# Neural-network predictions for possibly hypothetical materials (not calculations)

ML-r²SCAN run on Zr₂BSb (P6₃/mmc) finished: volumetric mass density = 6.86 g cm⁻³
ML-r²SCAN run on Y2AgFe2 (P4/mmm) finished: intensity reflection coefficient at 450 nm = 49.3 %
ML-r²SCAN run on Sc8Au2P (C2/m) finished: net magnetization = 0.002 μB/atom
ML-r²SCAN run on HfPt6Al (P4/mmm) finished: absorptive part of the interband relative permittivity at 0.75 eV = 19.6